Values estimated by a neural network for known or invented materials (not simulated directly).

amorphous As23Sb25S16Se36
functional: ML-HSE06 hybrid DFT
remark: a learned potential made the glass
estimated electronic band gap ignoring tail states: 1.98 eV

monolayer ZrS2 on Pd(111)
functional: ML-r2SCAN+rVV10
unrelaxed separation energy per unit area: 1.60 J m⁻²